Task: estimate the ML-r²SCAN+rVV10 result for Eu1 Ge1 Rb1 S4 (P2$_1$, No. 4).
Answer: enthalpy of formation -1.33 eV/atom